Estimates, from a fitted model

For each compound: ML-estimated highest zone-center phonon frequency [cm⁻¹]; ML-estimated formation enthalpy [eV per atom]; ML-estimated Debye temperature Θ_D [K]
As6 O1 Zr10: 361 -1.34 320
Ca1 N6 Pt1 S2: 1580 0.04 270
LiBr0.8Cl0.2 (Fm-3m): 208 -1.88 280
Bi8.75Sb0.25S6O7.5: 517 -0.89 210
NaGePSe: 384 -0.56 230
Sb2 Te5: 181 -0.06 150
Ba2 Co4 O11 Sc2 (P2/m): 677 -2.36 420
Cs1 Er1 O2 (R-3m): 479 -3.01 300
BaRu(GeO3)3: 924 -2.01 370
Cr2 H3 Na1 S8 (P-3m1): 1555 -0.50 250
Mn1 S3 Sr2: 303 -1.98 310
Sr4ZrN4: 619 -1.12 330
Bi2 O4 Zn1: 628 -1.36 240
Cu1 Na2 O8 W2: 953 -2.06 330
Br1 Cs3 F15 K1 Sn3: 617 -2.82 200
Cs3 I5 Zn1: 147 -1.50 99
Te0.9Se0.1: 165 -0.03 150
Cs2RhC2: 1856 -0.02 170
La6 Mo3 N1 O19 Sb1: 1023 -2.86 340
Hf1 Mg1 N2: 613 -1.69 570
Ca2 Fe1 H6: 1781 -0.57 580
Cr1 Cu1 Se4 (Cmcm): 294 -0.41 250
Li2 O14 S2 W3 (P-1): 1169 -1.93 290
K6Zr5Zn3S16: 400 -1.63 260
Ti0.95V0.05C (Fm-3m): 618 -0.95 920
In1 Mg2 Pt1: 273 -0.61 260
C3 Hf2: 900 -0.67 560
Ta0.75S0.25: 404 -0.53 280
Ba3 Cd1 Nb2 O9: 814 -2.99 390
Ti0.2Mn0.8As: 278 -0.46 350
Br1 N1 O4 Tl4 (I41/a): 1081 -0.63 120
Ca3 Ir1 Li1 Zn6 (R-3c): 294 -0.33 270